| Formula | Theory | n-type Schottky barrier [eV] |
|---|---|---|
| MgWO4(−111)/Na(110) interface | ML-r²SCAN+rVV10 with HSE06 band edges | 0.3 |